## amorphous Si84La16 oxynitride with 18% N
ML-r2SCAN+rVV10 results
remark: a learned potential made the glass
gravimetric density: 3.21 g cm⁻³

## Ca₃Be₃Si₁₂As₁₄ (P1)
ML-HSE06 hybrid DFT results
predicted bandgap energy: 1.06 eV

## a-La–Ba–O (29.1 at.% La, 13.7 at.% Ba and 57.3 at.% O)
ML-r2SCAN meta-GGA results
remark: a learned potential made the glass
εs: 22.1

## Sr3Ta on amorphous ZrO2
ML-r2SCAN meta-GGA results
remark: a learned potential made the glass; this method failed a lab check
effective work function: 3.54 eV

## HfZrGeO₆ (P1̄)
ML-r2SCAN meta-GGA results
formation enthalpy: -3.11 eV/atom

## Zn₃Sb₂S₆ (P1̄)
ML-r2SCAN meta-GGA results
total (electronic + ionic) dielectric constant: 13.2

## a-Si–Hf–O (28.7 at.% Si, 4.7 at.% Hf and 66.7 at.% O)
ML-r2SCAN+rVV10 results
remark: a learned potential made the glass
modulus of elasticity in tension: 69 GPa

## rhombohedral HgIn(112̄0) on a tetragonal MgAs₄(101) substrate
ML-r2SCAN+rVV10 with HSE06 band edges results
remark: this method failed a lab check
barrier height ΦBn: 0.68 eV